Surrogate-model predictions

Within estimated r2SCAN+rVV10, C15 LuIr2 (100) deposited on rock-salt KH (110) (remark: this method failed a lab check: work of separation) is found to have a work of separation of 1.69 J m-2.
Within estimated r2SCAN+rVV10, orthorhombic PtGe (001) deposited on C49 ZrSi2 (001) is found to have a work of separation of 2.11 J m-2.
hexagonal C (0001) deposited on hexagonal NiSb (10-10) was studied in estimated r2SCAN+rVV10, where its work of separation equals 0.33 J m-2.
bcc Ta (110) deposited on cubic MgAu (100) was studied in estimated r2SCAN+rVV10, where its work of separation equals 3.31 J m-2.
rhombohedral Sr2NI (10-11) deposited on orthorhombic AlGaN2 (010) [wurtzite (10-10)] was studied in estimated r2SCAN+rVV10, where its work of separation equals 0.76 J m-2.
Within estimated r2SCAN+rVV10, monoclinic CuAl (11-2) deposited on cubic FeSi (110) (remark: this method failed a lab check: work of separation) is found to have a work of separation of 3.67 J m-2.
Within estimated r2SCAN+rVV10, P4/mmm FePd(101) on I4/mmm Ba2ZrO4(110) (remark: this method failed a lab check: work of separation) is found to have a work of separation of 1.22 J m-2.
Within estimated r2SCAN+rVV10, trigonal SrSb2O6 (10-11) deposited on hexagonal CaIn2P2 (0001) is found to have a work of separation of 1.57 J m-2.
Within estimated r2SCAN+rVV10, NiAl (110) bonded to Ti2N (101) (remark: this method has passed no lab check, and failed one on pairs that react) is found to have a work of separation of 2.76 J m-2.
Within estimated r2SCAN+rVV10, R-3m PdCoO2(01-15) on P63/mmc MnTe(0001) (remark: this method failed a lab check: work of separation) is found to have a work of separation of 1.47 J m-2.
Within estimated r2SCAN+rVV10, Fm-3m Ag(100) on Fd-3m CoCr2O4(110) (remark: this method failed a lab check: work of separation) is found to have a work of separation of 1.33 J m-2.
hexagonal NiSb (0001) deposited on rhombohedral Bi (0001) was studied in estimated r2SCAN+rVV10, where its work of separation equals 1.48 J m-2.
Within estimated r2SCAN+rVV10, L12 ThRh3 (100) deposited on tetragonal W2B (211) is found to have a work of separation of 5.37 J m-2.
Within estimated r2SCAN+rVV10, cubic HfB12 (111) deposited on tetragonal Ta2Si (112) is found to have a work of separation of 5.58 J m-2.
Within estimated r2SCAN+rVV10, tetragonal TiAlN2 (110) [rock salt (100)] deposited on cubic NbRuSb (110) (remark: this method failed a lab check: work of separation) is found to have a work of separation of 1.85 J m-2.
Within estimated r2SCAN+rVV10, orthorhombic CoGe2 (201) deposited on hexagonal Sc5Si3 (10-10) is found to have a work of separation of 2.91 J m-2.
P42/mnm RuO2(110) on F-43m GaN(110) was studied in estimated r2SCAN+rVV10 (remark: this method failed a lab check: work of separation), where its work of separation equals 0.98 J m-2.
Within estimated r2SCAN+rVV10, cubic PdCu3 (100) deposited on tetragonal Ca4As2O (001) (remark: this method failed a lab check: work of separation) is found to have a work of separation of 1.58 J m-2.
Within estimated r2SCAN+rVV10, L12 VRh3 (110) deposited on α-SrTa2O6 (001) (remark: this method failed a lab check: work of separation) is found to have a work of separation of 1.77 J m-2.
orthorhombic NiSi (001) deposited on tetragonal TiH2 (112) was studied in estimated r2SCAN+rVV10, where its work of separation equals 2.39 J m-2.
Pm-3m K3OI(110) on Ibam Ba2ZnSb2(010) was studied in estimated r2SCAN+rVV10, where its work of separation equals 0.39 J m-2.
perovskite CaSnO3 (010) deposited on cubic Si (100) was studied in estimated r2SCAN+rVV10, where its work of separation equals 2.03 J m-2.
rhombohedral SmSI (0001) deposited on orthorhombic GeSe (100) was studied in estimated r2SCAN+rVV10, where its work of separation equals 0.22 J m-2.
Within estimated r2SCAN+rVV10, Ga (010) bonded to Co-terminated CoSi (111) (remark: this method has passed no lab check, and failed one on pairs that react) is found to have a work of separation of 2.48 J m-2.